Machine-learning estimates, not calculations

Q: What does surrogate r2SCAN+rVV10 give for the L12 NbRh3(110)/trigonal ZrSe2(0001) interface (remark: this method failed a lab check: work of separation)?
A: The work of separation is 1.76 J/m².

Q: What does surrogate r2SCAN+rVV10 give for the rhombohedral Ni3S2(01-12)/hexagonal LaCu2(10-11) interface?
A: The work of separation is 2.79 J/m².

Q: What does surrogate r2SCAN+rVV10 give for P63/mcm Hf5Ge3(10-11) on C2/m NbTe2(20-1)?
A: The work of separation is 1.81 J/m².

Q: What does surrogate r2SCAN+rVV10 give for P63/mmc Er(0001) on Cmcm ZrSi2(001)?
A: The work of separation is 3.04 J/m².

Task: estimate the surrogate r2SCAN+rVV10 result for the tetragonal Ta2Se(001)/orthorhombic HfGeTe4(010) interface (remark: this method failed a lab check: work of separation).
Answer: work of separation 0.25 J/m²

Task: estimate the surrogate r2SCAN+rVV10 result for P63/mmc Ti2GaC(0001) on P-3m1 SnS2(0001) (remark: this method failed a lab check: work of separation).
Answer: work of separation 4.08 J/m²

Task: estimate the surrogate r2SCAN+rVV10 result for P4/mmm TiAlN2(001) [rock salt (100)] on Pa-3 RuSe2(100) (remark: this method failed a lab check: work of separation).
Answer: work of separation 1.89 J/m²

Task: estimate the surrogate r2SCAN+rVV10 result for I4/mcm W2B(101) on I-42d AgInSe2(101) (remark: this method failed a lab check: work of separation).
Answer: work of separation 2.38 J/m²

Q: What does surrogate r2SCAN+rVV10 give for the cubic LuPd(100)/cubic LaSe(100) interface?
A: The work of separation is 1.53 J/m².

Q: What does surrogate r2SCAN+rVV10 give for Im-3m K(111) on Im-3m W(100)?
A: The work of separation is 0.98 J/m².

Q: What does surrogate r2SCAN+rVV10 give for the hexagonal MoN(11-20)/orthorhombic Ge2ON2(100) interface (remark: this method failed a lab check: work of separation)?
A: The work of separation is 3.44 J/m².

Q: What does surrogate r2SCAN+rVV10 give for the L12 VIr3(100)/orthorhombic Ta3N5(110) interface (remark: this method failed a lab check: work of separation)?
A: The work of separation is 3.35 J/m².

Task: estimate the surrogate r2SCAN+rVV10 result for the hcp Er(0001)/trigonal Li2CeP2(0001) interface (remark: this method failed a lab check: work of separation).
Answer: work of separation 1.64 J/m²

Q: What does surrogate r2SCAN+rVV10 give for the cubic Nb3Sn(100)/trigonal Ag2BaS2(0001) interface (remark: this method failed a lab check: work of separation)?
A: The work of separation is 2.07 J/m².

Q: What does surrogate r2SCAN+rVV10 give for the orthorhombic LaRh(001)/orthorhombic Pd3B(001) interface?
A: The work of separation is 2.96 J/m².

Q: What does surrogate r2SCAN+rVV10 give for the tetragonal BaS3(001)/tetragonal Y2Ge2O7(001) interface?
A: The work of separation is 0.71 J/m².

Task: estimate the surrogate r2SCAN+rVV10 result for the monoclinic Ta2Te3(20-1)/tetragonal Zr2Ni(101) interface.
Answer: work of separation 1.6 J/m²

Q: What does surrogate r2SCAN+rVV10 give for Fd-3m Bi2Ir2O7(110) on Pm-3m Ti3AlC(110)?
A: The work of separation is 5.87 J/m².

Task: estimate the surrogate r2SCAN+rVV10 result for the C49 ZrSi2(001)/cubic CdSe(110) interface (remark: this method failed a lab check: work of separation).
Answer: work of separation 0.88 J/m²

Q: What does surrogate r2SCAN+rVV10 give for the orthorhombic PtGe2(010)/cubic SrTl(110) interface?
A: The work of separation is 1.85 J/m².

Task: estimate the surrogate r2SCAN+rVV10 result for Fm-3m InTe(110) on Pnnm In4Te3(010) (remark: this method failed a lab check: work of separation).
Answer: work of separation 0.43 J/m²

Q: What does surrogate r2SCAN+rVV10 give for the trigonal La2O3(01-11)/TiO2(100) [P4_2/mnm] interface?
A: The work of separation is 1.32 J/m².

Q: What does surrogate r2SCAN+rVV10 give for the cubic PtSn2(110)/orthorhombic LaGaO3(100) interface (remark: this method failed a lab check: work of separation)?
A: The work of separation is 0.69 J/m².

Q: What does surrogate r2SCAN+rVV10 give for Fm-3m Th(100) on P213 RhSi(100)?
A: The work of separation is 3.23 J/m².

Task: estimate the surrogate r2SCAN+rVV10 result for the bcc W(100)/fcc Co(111) interface.
Answer: work of separation 5.12 J/m²

Task: estimate the surrogate r2SCAN+rVV10 result for Fd-3m LaPt2(110) on Fd-3m HfMo2(100).
Answer: work of separation 4 J/m²

Q: What does surrogate r2SCAN+rVV10 give for Ni(001) on BaSO4(100) (remark: this method failed a lab check: a work of adhesion's change between two substrates)?
A: The work of separation is 0.71 J/m².

Task: estimate the surrogate r2SCAN+rVV10 result for the orthorhombic TcP3(100)/orthorhombic Zn2SnO4(101) [spinel (111)] interface.
Answer: work of separation 0.99 J/m²

Q: What does surrogate r2SCAN+rVV10 give for F-43m YNiSb(110) on R3c BiAlO3(11-20)?
A: The work of separation is 2.05 J/m².

Q: What does surrogate r2SCAN+rVV10 give for Immm Nb3B4(001) on C2/m Pt3Si(110)?
A: The work of separation is 4.46 J/m².

Task: estimate the surrogate r2SCAN+rVV10 result for the cubic V3Sb(111)/rhombohedral BaSiF6(11-20) interface (remark: this method failed a lab check: work of separation).
Answer: work of separation 0.71 J/m²

Q: What does surrogate r2SCAN+rVV10 give for the fcc Cu(111)/orthorhombic PdF4(100) interface (remark: this method failed a lab check: work of separation)?
A: The work of separation is 3.49 J/m².